Machine-learning estimates, not calculations

film of Er(0001) (P6$_3$/mmc) on MoP$_2$(010) (Cmc2$_1$) by ML-r²SCAN+rVV10 => W$_{sep}$ 3.36 J m⁻²
film of Ba$_3$SnO(111) (Pm$\bar{3}$m) on Na$_2$O(111) (Fm$\bar{3}$m) by ML-r²SCAN+rVV10 (remark: this method failed a lab check: work of separation) => W$_{sep}$ 0.71 J m⁻²
film of TaN(10$\bar{1}$1) (P$\bar{6}$2m) on PtTe(0001) (R$\bar{3}$m) by ML-r²SCAN+rVV10 => W$_{sep}$ 1.12 J m⁻²
film of Cs$_2$P$_3$(111) (Fmmm) on Na$_2$Te(111) (Fm$\bar{3}$m) by ML-r²SCAN+rVV10 => W$_{sep}$ 0.26 J m⁻²
film of NiB(111) (Cmcm) on Cu$_2$CdSiS$_4$(010) (Pmn2$_1$) by ML-r²SCAN+rVV10 (remark: this method failed a lab check: work of separation) => W$_{sep}$ 0.96 J m⁻²
Ru(0001) on Ti5Si3(10−10) (Mn5Si3 structure) by ML-r²SCAN+rVV10 (remark: this method has passed no lab check, and failed one on pairs that react) => W$_{sep}$ 5.51 J m⁻²
film of MoO$_2$(100) (P4$_2$/mnm) on YSi(111) (Cmcm) by ML-r²SCAN+rVV10 => W$_{sep}$ 2.14 J m⁻²
P63/mmc Cd(10-10) on Fm-3m Ir2P(110) by ML-r²SCAN+rVV10 => W$_{sep}$ 2.44 J m⁻²
film of GaAs(100) (F$\bar{4}$3m) on ZnSnP$_2$(100) (I$\bar{4}$2d) by ML-r²SCAN+rVV10 => W$_{sep}$ 1.68 J m⁻²
film of CoSi(100) (P2$_1$3) on LaAsTe(101) (Pnma) by ML-r²SCAN+rVV10 (remark: this method failed a lab check: work of separation) => W$_{sep}$ 1.07 J m⁻²
film of MgBr$_2$(0001) (P$\bar{3}$m1) on Sr$_2$NI(10$\bar{1}$4) (R$\bar{3}$m) by ML-r²SCAN+rVV10 => W$_{sep}$ 0.25 J m⁻²
RuAl(110) on SrMoO4(001) (scheelite structure) by ML-r²SCAN+rVV10 (remark: this method failed a lab check: a work of adhesion's change between two substrates) => W$_{sep}$ 0.9 J m⁻²
Fm-3m Rh(100) on Aem2 Bi2TeO5(100) by ML-r²SCAN+rVV10 (remark: this method failed a lab check: work of separation) => W$_{sep}$ 1.41 J m⁻²
film of Cu(110) (Fm$\bar{3}$m) on BaAu$_2$O$_4$(100) (I4$_1$/a) by ML-r²SCAN+rVV10 (remark: this method failed a lab check: work of separation) => W$_{sep}$ 2.87 J m⁻²
film of Rb$_2$ZnCl$_4$(001) (Pnma) on MgMoN$_2$(10$\bar{1}$2) (P6$_3$/mmc) by ML-r²SCAN+rVV10 => W$_{sep}$ 0.37 J m⁻²
P6222 NbSi2(0001) on P63/mmc CuS(0001) by ML-r²SCAN+rVV10 => W$_{sep}$ 2.05 J m⁻²
I4/m Nb4N5(100) on Pnma PdGe(101) by ML-r²SCAN+rVV10 => W$_{sep}$ 1.86 J m⁻²
Fm-3m HgF2(100) on Fm-3m LiBr(100) by ML-r²SCAN+rVV10 => W$_{sep}$ 1.03 J m⁻²
Ba(110) on a rhombohedral perovskite-structured LaAlO$_3$(11$\bar{2}$0) substrate by ML-r²SCAN+rVV10 (remark: this method failed a lab check: a work of adhesion's change between two substrates) => W$_{sep}$ 0.93 J m⁻²
film of Ca$_2$Ta$_2$O$_7$(100) (Fd$\bar{3}$m) on CdSe(11$\bar{2}$0) (P6$_3$mc) by ML-r²SCAN+rVV10 => W$_{sep}$ 0.73 J m⁻²
film of Ta$_2$Te$_3$(20$\bar{1}$) (C2/m) on Ta$_2$N(10$\bar{1}$0) (P$\bar{3}$1m) by ML-r²SCAN+rVV10 => W$_{sep}$ 1.53 J m⁻²
film of Hf$_2$Si(101) (I4/mcm) on Al(110) (Fm$\bar{3}$m) by ML-r²SCAN+rVV10 => W$_{sep}$ 3.09 J m⁻²
film of ZrN(100) (Fm$\bar{3}$m) on Hf$_2$S(10$\bar{1}$2) (P6$_3$/mmc) by ML-r²SCAN+rVV10 => W$_{sep}$ 3.17 J m⁻²
film of CoGa(110) (Pm$\bar{3}$m) on BaZrO$_3$(100) (Pm$\bar{3}$m) by ML-r²SCAN+rVV10 (remark: this method failed a lab check: work of separation) => W$_{sep}$ 1.36 J m⁻²
film of SrMg(100) (Pm$\bar{3}$m) on InGaO$_3$(11$\bar{2}$0) (P6$_3$/mmc) by ML-r²SCAN+rVV10 (remark: this method failed a lab check: work of separation) => W$_{sep}$ 3.17 J m⁻²
film of Au(100) (Fm$\bar{3}$m) on Ca$_4$P$_2$O(001) (I4/mmm) by ML-r²SCAN+rVV10 (remark: this method failed a lab check: work of separation) => W$_{sep}$ 1.46 J m⁻²
film of MoB$_2$(10$\bar{1}$1) (R$\bar{3}$m) on ScGe(111) (Cmcm) by ML-r²SCAN+rVV10 => W$_{sep}$ 2.97 J m⁻²
La(111) on a cubic perovskite-structured SrMoO$_3$(110) substrate by ML-r²SCAN+rVV10 (remark: this method has passed no lab check, and failed one on pairs that react) => W$_{sep}$ 2.57 J m⁻²
film of YSi$_2$(10$\bar{1}$0) (P6/mmm) on ZnSb(100) (Pbca) by ML-r²SCAN+rVV10 (remark: this method failed a lab check: work of separation) => W$_{sep}$ 0.82 J m⁻²
film of Hf$_2$S(0001) (P6$_3$/mmc) on PrBr$_3$(10$\bar{1}$0) (P6$_3$/m) by ML-r²SCAN+rVV10 (remark: this method failed a lab check: work of separation) => W$_{sep}$ 1.07 J m⁻²
film of Hf$_3$Ge$_2$(110) (P4/mbm) on SrF$_2$(111) (Fm$\bar{3}$m) by ML-r²SCAN+rVV10 (remark: this method failed a lab check: work of separation) => W$_{sep}$ 0.98 J m⁻²
Al(111) on an anti-anatase-structured Mo$_2$N(100) substrate by ML-r²SCAN+rVV10 (remark: this method has passed no lab check, and failed one on pairs that react) => W$_{sep}$ 2.84 J m⁻²